Learned estimates of DFT results (not simulated directly).

tetragonal CaPd6Au2 (P42/mnm, tetragonal) by ML-r2SCAN, quasi-harmonic to first order => mean linear thermal expansion coefficient at 300 K from r2SCAN 13.2 10⁻⁶/K
film of hexagonal TiSe(10-10) on trigonal Rb2PtC2(10-10) by ML-r2SCAN+rVV10 with HSE06 band edges (remark: this method failed a lab check) => ΦBn 1.41 eV
trigonal MgCl2(0001) on top of B1 MgO(100) by ML-r2SCAN+rVV10 (remark: this method failed a lab check) => interfacial work of separation 0.25 J/m^2
(100)-oriented tetragonal NaPb2AcS4 surface (I4/mmm, tetragonal) by ML-r2SCAN+rVV10 => surface energy γ 0.44 J/m^2
W3Co4Ge (Im-3m), neutral Co vacancy, Co-rich by ML-DFT (r2SCAN) => defect formation energy 0.93 eV
lanthanum zirconate pyrochlore, Ni incorporated on the Zr sublattice, optimal growth conditions for forming the defect by ML-r2SCAN with HSE06 band edges (remark: further charges may be stable) => ΔHf (EF = E_VBM + Eg/2) 0.55 eV
Nb3WO6Cl6 (Im-3m) by ML-r2SCAN, from the Fermi surface => average Drude plasma frequency 1.79 eV
monoclinic Fr4NiRuSbP3 (P21/m, monoclinic) by ML-DFT (r2SCAN) => directionally averaged lattice thermal conductivity κl at 300 K for a monoisotopic composition (Peierls–Boltzmann equation, r2SCAN) 0.44 W/m·K